A fitted model's guesses for known or invented materials (not calculations).

1. rhombohedral thallium gallium oxide (TlGaO2) (R32), (21-31) face: ML-r2SCAN VBM depth below vacuum 5.32 eV
2. Ba3Ni gate on a-SiO2: ML-r2SCAN (remark: a learned potential made the glass; this method failed a lab check) eWF 2.79 eV
3. amorphous As16Te79Se5: ML-r²SCAN+D3 (remark: a learned potential made the glass) predicted electronic gap not counting tail states 0.90 eV
4. trigonal Ba1 Ca1 H1 Sb1 (P3m1): ML-r²SCAN+rVV10 effective hole mass 0.76 m_0
5. rhombohedral C2 F1 La1 O6 Sr1 (R-3m): ML-r²SCAN+U (remark: without LO-TO splitting) top zone-centre optical mode 1456 cm⁻¹
6. CaLa3In2 (P4/mmm): ML-r2SCAN heat of formation -0.43 eV per atom
7. WS2 monolayer/a-Hf0.5Zr0.5O1.45N0.36 interface: ML-r²SCAN with hybrid band edges (remark: a learned potential made the glass; this method failed a lab check) conduction band step from WS2 to Hf0.5Zr0.5O1.45N0.36 1.38 eV
8. tetragonal As5 B5 Hf3 Y2 (P4/nmm): ML-r2SCAN predicted band-gap energy 0.00 eV
9. ErB5As2P2O19 (I-4m2): ML-DD-r²SCANH with spin-orbit coupling (remark: 4f levels left out) predicted band-gap energy 8.80 eV
10. tetragonal intermetallic Sr2Ni4ZnLi3 (P-4m2): ML-r2SCAN ħω_p 3.35 eV
11. tetragonal Ga2 Ge1 N4 Zn1 (P-42m): ML-r2SCAN bulk modulus B 194 GPa
12. Ba0.5Sr0.5TiO3/LaScO3 heterojunction grown on BiScO3(001): an ML model of a dielectric-dependent hybrid with spin–orbit coupling (remark: this method failed a lab check) valence band step from LaScO3 to Ba0.5Sr0.5TiO3 0.41 eV